Machine-learning estimates, not calculations

Task: estimate the ML-r2SCAN+rVV10 result for Cmce Ga(100) on P63/mmc Re(10-10).
Answer: work of separation 3.36 J/m²

Q: What does ML-r2SCAN+rVV10 give for Fm-3m NaCl(110) on Fd-3m ZnCr2O4(100)?
A: The work of separation is 0.89 J/m².

Task: estimate the ML-r2SCAN+rVV10 result for Ti2GaC (0001) [P6_3/mmc] on top of WO3 (001) [P4/nmm] (remark: this method failed a lab check: work of separation).
Answer: work of separation 3.3 J/m²

Task: estimate the ML-r2SCAN+rVV10 result for LaCuOS (001) [P4/nmm] on top of Cu2ZnSnSe4 (100) [I-4].
Answer: work of separation 0.9 J/m²

Q: What does ML-r2SCAN+rVV10 give for Fe (111) [Im-3m] on top of GeO2 (110) [P4_2/mnm] (remark: this method failed a lab check: work of separation)?
A: The work of separation is 1.5 J/m².

Q: What does ML-r2SCAN+rVV10 give for LiPd (0001) [P-6m2] on top of MgB2 (10-11) [P6/mmm]?
A: The work of separation is 2.72 J/m².

Task: estimate the ML-r2SCAN+rVV10 result for Ir (111)/WSi-terminated W5Si3-structured W5Si3 (110) (remark: this method has passed no lab check, and failed one on pairs that react).
Answer: work of separation 5.12 J/m²

Q: What does ML-r2SCAN+rVV10 give for Cu3NbS4 (110) [P-43m] on top of CuGaSe2 (110) [I-42d]?
A: The work of separation is 0.7 J/m².

Task: estimate the ML-r2SCAN+rVV10 result for Ti (10-10) [P6_3/mmc] on top of HfH2 (112) [I4/mmm].
Answer: work of separation 3.38 J/m²

Q: What does ML-r2SCAN+rVV10 give for Sm (0001) [P6_3/mmc] on top of V2C (111) [Pbcn]?
A: The work of separation is 3.29 J/m².

Task: estimate the ML-r2SCAN+rVV10 result for InSb (100) [F-43m] on top of ZnF2 (100) [P4_2/mnm].
Answer: work of separation 0.52 J/m²

Task: estimate the ML-r2SCAN+rVV10 result for Ti3B4 (001) [Immm] on top of CoSi2 (110) [Fm-3m].
Answer: work of separation 3.7 J/m²

Task: estimate the ML-r2SCAN+rVV10 result for P63/mmc NbSe2(0001) on Pm-3m HfRu(111).
Answer: work of separation 2.42 J/m²

Q: What does ML-r2SCAN+rVV10 give for WN (10-10) [P-6m2] on top of V2Se9 (110) [C2/c] (remark: this method failed a lab check: work of separation)?
A: The work of separation is 0.47 J/m².

Q: What does ML-r2SCAN+rVV10 give for Co2MnSi (111) [Fm-3m] on top of Ac (100) [Fm-3m]?
A: The work of separation is 3.13 J/m².

Task: estimate the ML-r2SCAN+rVV10 result for Y2C (10-14) [R-3m] on top of Mo5Ge3 (110) [I4/mcm].
Answer: work of separation 2.63 J/m²